Surrogate-model predictions

ferroelectric orthorhombic HfO2, single Se atom replacing O paired with interstitial H at nearest-neighbour distance by surrogate HSE06 => pair binding energy (Se_O(+4) + H_i(+1) → Se_O–H_i(+5)) -0.36 eV
Hf0.5Zr0.5O2 in hafnia's polar orthorhombic form, with Hf and Zr in alternate (001) planes, first-neighbour pair formed by a single Ag atom replacing Hf and one Be atom in an interstitial position by estimated HSE06 (remark: shallow levels aren't counted) => transition level for 0/-1 relative to the VBM 1.29 eV
ZnS (F-43m), Co migration by the interstitial mechanism, zinc-blende, charge +1 by ML-predicted r2SCAN => migration barrier 0.63 eV
SiGe, ordered as zinc blende (the real alloy is random), Ag on Si's site next to S on Si's site by estimated HSE06 (remark: shallow levels aren't counted) => ε(+1/0) above the valence band maximum 0.32 eV
wurtzite AlN, interstitial Na atom immediately neighbouring substitutional Si on the Al site by estimated HSE06 => binding energy of the complex formed via Si_Al(+1) + Na_i(+1) → Si_Al–Na_i(+2) -0.55 eV
Si2N2O (Cmc21), Ag in place of one Si atom paired with P in place of one Si atom by surrogate HSE06 (remark: shallow levels aren't counted) => 0/-1 thermodynamic level below the CBM 4.67 eV
zinc-blende GaAs, Ta interstitial with charge +3 by ML-predicted r2SCAN => rate-limiting migration barrier 1.71 eV
θ-Al2O3, As on Al's site next to C on O's site by ML-HSE06 => binding energy for As_Al(0) + C_O(0) → As_Al–C_O(0) 2.57 eV
3C-SiC, Cd at a site normally held by C and N on the Si sublattice side by side by estimated HSE06 => binding energy (positive if they attract) (Fermi level at mid-gap) 2.79 eV
ZnTe, Zr on Zn moving with a neighbouring V_Zn in the -2 charge state, zinc-blende by estimated r2SCAN => kinetic barrier to long-range diffusion 1.55 eV
cuprite Cu2O, iron substituting for copper paired with magnesium in place of one copper atom by surrogate HSE06 => neutral complex dissociation energy 0.48 eV
α-quartz SiO2, complex of the V_Si defect and B substituting for Si at nearest-neighbour separation by ML-HSE06 (remark: shallow levels aren't counted) => transition level below conduction band (0/-1) 5.15 eV
cubic diamond (C), one Na atom in an interstitial position next to Te substituting for C by ML-HSE06 (remark: shallow levels aren't counted) => transition level for +1/0 relative to the VBM 4.76 eV
zinc-blende ZnSe, substitutional N on the Se sublattice next to a Re atom occupying a Zn site by ML-predicted HSE06 => pair binding energy (N_Se(-1) + Re_Zn(+2) → N_Se–Re_Zn(+1)) 1.23 eV
Si (Fd-3m), Re on interstitial sites with charge +3, diamond-cubic by estimated r2SCAN => energy barrier for diffusion (excluding formation) 1.6 eV
MgO (Fm-3m), P on Mg's site next to Ti on Mg's site by surrogate HSE06 (remark: shallow levels aren't counted) => +2/+1 charge-state transition energy above the VBM 4.37 eV